Machine-learning estimates, not calculations

| crystal | symmetry | system | method | result |
|---|---|---|---|---|
| monoclinic HfO2 | - | Be_i–C_O center | ML-predicted HSE06 | pairing energy (Fermi level at the host's own trapped hole's level, energy released on pairing) -2.15 eV |
| wurtzite GaN | - | Cr_i–V_N center | estimated HSE06 | pairing energy (Fermi level in the middle of the gap, energy released on pairing) 0.71 eV |
| CuAu-I ordered InGaAs2 | - | Nb_Ga–B_Ga center, chemically ordered alloy | ML-HSE06 | pairing energy (B_Ga⁰ + Nb_Ga²⁺ ⇌ (B_Ga-Nb_Ga)²⁺, energy released on pairing) -0.03 eV |
| 4H-SiC | P63mc | In on C's site next to Si on C's site | surrogate HSE06 | pairing energy (Fermi level in the middle of the gap, energy released on pairing) 0.23 eV |
| diamond cubic Si | #227 | Si_i–Mn_i center | estimated HSE06 | pairing energy (Mn_i⁰ + Si_i⁻ ⇌ (Mn_i-Si_i)⁻, energy released on pairing) 2.33 eV |
| wurtzite AlN | #186 | Zr_Al–In_Al center | ML-HSE06 | pairing energy (In_Al⁰ + Zr_Al⁺ ⇌ (In_Al-Zr_Al)⁺, energy released on pairing) -0.03 eV |
| corundum (Al2O3) | - | V_O–Na_Al center | ML-estimated HSE06 | pairing energy (Fermi level in the middle of the gap, energy released on pairing) 2.53 eV |
| MgO | Fm-3m | Al on Mg's site next to I on O's site | ML-predicted HSE06 | pairing energy (neutral defects, energy released on pairing) 1.85 eV |